Learned estimates of DFT results for known or invented materials (not calculations).

Compound, Symmetry, Case, Theory, Remark, Result
NiAlMoO5, Pbcn, -, ML-r²SCAN, -, ΔEf -2.19 eV per atom
Ba1 Br2 F6 Hg3 Rb2, C2, -, ML-r²SCAN, -, ΔEf -2.22 eV per atom
Br1 Ca1 Cs1 Se1, R3m, -, ML-r2SCAN+rVV10, -, ΔEf -2.06 eV per atom
Fe1 Pd3 Pt2(001), P2_1/m, -, ML-r²SCAN, -, work function φ 5.00 eV
film of ZrGe2(001) on AlP(110), -, -, ML-r2SCAN+rVV10 with HSE06 band edges, this method failed a lab check, Schottky barrier to the conduction band 0.64 eV
Na(100) deposited on MgAl2O4(110), -, -, ML-r2SCAN+rVV10, this method failed a lab check, ideal work of separation 0.84 J m-2
silver (Ag), P6_3/mmc, dilute Sn solute, ML-r²SCAN, -, impurity solution energy relative to its pure element 0.04 eV
C2/c Cu6Sn5(001) on Fd-3m ScNi2(110), -, -, ML-r2SCAN+rVV10, this method failed a lab check, ideal work of separation 3.28 J m-2
Cu1 Mg14 Mn1(21-31), P-6m2, -, ML-r²SCAN, -, work function φ 3.73 eV
ZnNiRhO4, Imma, -, ML-HSE, -, predicted energy band gap 0.15 eV
Ba3 Hf2 S7(001), I4/mmm, -, ML-r2SCAN+rVV10, -, ionization potential 4.47 eV
orthorhombic scandium tungstate, -, Sc antisite on the W site, ML-HSE, further charges may be stable, trap level Et − Ev (-/0) 3.21 eV
a-In15Sn9Se76 (at.%), -, -, ML-r2SCAN+rVV10, a learned potential made the glass, mass density 5.00 g/cc
F6 K2 Ru1, P-3m1, -, ML-r²SCAN, -, ΔEf -2.60 eV per atom
NaCl(100) deposited on BeO(10-10), -, -, ML-r2SCAN+rVV10, this method failed a lab check, ideal work of separation 0.39 J m-2
Au2 C2 Ti3 Zr4, P4/nmm, -, ML-r²SCAN, -, predicted energy band gap 0.00 eV